# Properties predicted by machine learning for real and hypothetical materials

[ML-r²SCAN with HSE06 band edges] LuSi/InGaAs₂ (110) Schottky junction (remark: this method failed a lab check): barrier height ΦBn = -0.20 eV
[ML-r²SCAN with HSE06 band edges] YH2 on GaAs(001) (remark: this method failed a lab check): barrier height ΦBn = 0.31 eV
[ML-r²SCAN with HSE06 band edges] VB₂/β-Ga₂O₃ (001) Schottky junction (remark: this method failed a lab check): barrier height ΦBn = 0.28 eV
[ML-r²SCAN with HSE06 band edges] ScZn on AlN(000-1) (remark: this method failed a lab check): barrier height ΦBn = 1.64 eV
[ML-r²SCAN with HSE06 band edges] TiTe/CdSe (0001̄) Schottky junction (remark: this method failed a lab check): barrier height ΦBn = -0.03 eV
[ML-r²SCAN with HSE06 band edges] Nb₃Ga/GaP (100) Schottky junction (remark: this method failed a lab check): barrier height ΦBn = 1.08 eV
[ML-r²SCAN with HSE06 band edges] Sn/GaN (0001̄) Schottky junction (remark: this method failed a lab check): barrier height ΦBn = 1.10 eV
[ML-r²SCAN with HSE06 band edges] Pt₂Sn₃/Si (100) Schottky junction, with Ga segregated at the interface (remark: this method failed a lab check): barrier height ΦBn = 0.70 eV
[ML-r²SCAN with HSE06 band edges] Sc₃Si₅/ZnO (0001) Schottky junction (remark: this method failed a lab check): barrier height ΦBn = -0.60 eV
[ML-r²SCAN with HSE06 band edges] TaC/SiGe (100) Schottky junction (remark: this method failed a lab check): barrier height ΦBn = 0.66 eV
[ML-r²SCAN with HSE06 band edges] V₃Sb/SiGe (100) Schottky junction (remark: this method failed a lab check): barrier height ΦBn = 0.64 eV
[ML-r²SCAN with HSE06 band edges] WN/c-BN (001) Schottky junction (remark: this method failed a lab check): barrier height ΦBn = 3.43 eV
[ML-r²SCAN with HSE06 band edges] ErH₂/ZnO (0001̄) Schottky junction (remark: this method failed a lab check; 4f levels left out): barrier height ΦBn = -0.01 eV
[ML-r²SCAN with HSE06 band edges] ScRh on 4H-SiC(0001) (remark: this method failed a lab check): barrier height ΦBn = 1.40 eV
[ML-r²SCAN with HSE06 band edges] Yb3Si5 on 4H-SiC(000-1) (remark: this method failed a lab check): barrier height ΦBn = 2.16 eV
[ML-r²SCAN with HSE06 band edges] MgAu on AlGaN2(000-1) (remark: this method failed a lab check): barrier height ΦBn = 2.10 eV